Surrogate-model predictions

4H-SiC, Mn interstitial beside B substituting for C by ML-predicted HSE06 -> energy lowering upon pairing, B_C(-1) + Mn_i(0) → B_C–Mn_i(-1) 0.4 eV
In0.5Ga0.5As, with In and Ga in alternate (001) planes (the real alloy is mostly random), nearest-neighbour pair of an interstitial Ni atom and one Ge atom in place of a host Ga atom by ML-predicted HSE06 -> binding energy in the neutral charge state 0.08 eV
hexagonal BN, As-on-B substitution in the first coordination shell of substitutional B on the N site by ML-estimated HSE06 -> pair binding energy for a Fermi level at mid-gap 4.16 eV
β-Ga2O3, 1NN complex of a single Mo atom replacing Ga with the Be_Ga substitutional defect by ML-estimated HSE06 -> stabilization energy of the pair in Be_Ga(-1) + Mo_Ga(0) → Be_Ga–Mo_Ga(-1) 0.09 eV
rutile TiO2 (P42/mnm), Ga_Ti-Sb_Ti pair by ML-predicted HSE06 -> stabilization energy of the pair in Ga_Ti(+1) + Sb_Ti(+1) → Ga_Ti–Sb_Ti(+2) 0.03 eV
bulk 2H-MoS2, Be on Mo's site next to C on S's site by ML-estimated HSE06 -> binding energy with the Fermi level at the valence band's top 1.52 eV
baddeleyite-type HfO2, one Mn atom in place of a host Hf atom immediately neighbouring a single F atom replacing O by ML-HSE06 -> fixed-charge binding energy (q = -2) 1.27 eV
2H-WSe2 (P63/mmc), interstitial Li atom next to As at a site normally held by Se by ML-predicted HSE06 -> binding energy evaluated at the valence band's top 0.31 eV
α-quartz SiO2, C on Si's site next to interstitial Li by ML-HSE06 -> equilibrium binding energy at mid-gap 0.23 eV
α-Al2O3 (R-3c), 1NN complex of In on the Al sublattice with one Be atom in place of a host Al atom by ML-estimated HSE06 -> fixed-charge binding energy for Be_Al(0) + In_Al(0) → Be_Al–In_Al(0) 0.23 eV
alpha-GaN, one C atom in place of a host Ga atom as a nearest neighbour of a single Lu atom replacing Ga by ML-estimated HSE06 -> binding energy of the neutral pair 0.7 eV
zircon, ZrSiO4, extra Li atom between lattice sites adjacent to a single Ca atom replacing Si by ML-predicted HSE06 -> binding energy (positive if they attract) (Ca_Si(+1) + Li_i(+1) → Ca_Si–Li_i(+2)) 0.35 eV
quartz-type GeO2, nearest-neighbour pair of the Al-on-Ge substitution and Ti substituting for Ge by ML-HSE06 -> reaction energy gain for Al_Ge(+1) + Ti_Ge(0) → Al_Ge–Ti_Ge(+1) 0.34 eV
orthorhombic Si2N2O, Mg_Si substitutional defect as a nearest neighbour of P on the Si sublattice by ML-HSE06 -> charge-neutral pair binding energy 5.55 eV
2H-AlN, nearest-neighbour configuration of Sr at a site normally held by Al and Ca occupying one Al site by ML-HSE06 -> binding energy (Fermi level at the conduction band's bottom) -0.49 eV
silicon, V_Si-Ni_i complex by ML-estimated HSE06 -> energy gain upon v_Si(+1) + Ni_i(0) → v_Si–Ni_i(+1) 1.3 eV
hafnon, HfSiO4, Ti occupying one Hf site immediately neighbouring the C_i defect by ML-estimated HSE06 -> fixed-charge binding energy for Ti_Hf(0) + C_i(+3) → Ti_Hf–C_i(+3) 2.03 eV
bixbyite In2O3 (Ia-3), yttrium on the indium site paired with a fluorine interstitial by ML-predicted HSE06 -> binding energy of the neutral pair 0.48 eV
rhombohedral LaAlO3, substitutional Si on the O sublattice beside Sc substituting for La by ML-predicted HSE06 -> binding energy (positive if they attract) (Fermi level at mid-gap) 0.81 eV
cuprite (Cu2O), Ti on Cu's site next to interstitial Ni by ML-HSE06 -> stabilization energy of the pair in Ti_Cu(0) + Ni_i(0) → Ti_Cu–Ni_i(0) 0.38 eV
monoclinic ZrO2, Al on Zr's site next to Si on Zr's site by ML-predicted HSE06 -> binding energy of the complex formed via Al_Zr(-1) + Si_Zr(0) → Al_Zr–Si_Zr(-1) 0.68 eV
zinc-blende SiGe (F-43m), lithium atom at an interstitial site beside a germanium vacancy, an ordered alloy by ML-predicted HSE06 -> binding energy of the -1 complex 1.51 eV
2H-WS2 (P63/mmc), Fe on W's site next to Se on S's site by ML-predicted HSE06 -> pair binding energy for a Fermi level at mid-gap 0.01 eV
α-SnO, Sr-on-Sn substitution directly beside an interstitial Be atom by ML-predicted HSE06 -> binding energy (positive if they attract) (Sr_Sn(0) + Be_i(+2) + 2 e⁻ → Sr_Sn–Be_i(0)) 0.01 eV
β-Si3N4, 1NN complex of one Be atom in an interstitial position with a single Re atom replacing Si by ML-estimated HSE06 -> binding energy for all-neutral constituents 1.7 eV
CaF2 (Fm-3m), Cr interstitial beside S replacing a F atom by ML-predicted HSE06 -> neutral-state association energy 3.15 eV
cubic Sc2O3, 1NN complex of Ca at a site normally held by Sc with a single In atom replacing Sc by surrogate HSE06 -> binding energy (positive if they attract) (Ca_Sc(-1) + In_Sc(0) → Ca_Sc–In_Sc(-1)) 0.04 eV
diamond-cubic Ge, Te at a site normally held by Ge as a nearest neighbour of P substituting for Ge by ML-estimated HSE06 -> binding energy (positive if they attract) (P_Ge(+1) + Te_Ge(+2) + 2 e⁻ → P_Ge–Te_Ge(+1)) 0.33 eV
zinc-blende GaAs, Sn_Ga-N_i pair by ML-estimated HSE06 -> reaction energy gain for Sn_Ga(+1) + N_i(-1) → Sn_Ga–N_i(0) 0.54 eV
cubic Y2O3 (Ia-3), V_Y defect and interstitial Na side by side by ML-estimated HSE06 -> charge-conserving binding energy for v_Y(+1) + Na_i(+1) → v_Y–Na_i(+2) 0.95 eV
InGaZnO4 (P2/m), complex of a vacancy on the Ga sublattice and Ta occupying one Ga site at nearest-neighbour separation, an ordered alloy by ML-HSE06 -> binding energy (positive if they attract) (between neutral defects) 4.87 eV
tetragonal SrTiO3, Mn on the Sr sublattice with Al at a site normally held by Ti as its nearest neighbour by estimated HSE06 -> binding energy (positive if they attract) (Al_Ti(-1) + Mn_Sr(+2) → Al_Ti–Mn_Sr(+1)) 0.17 eV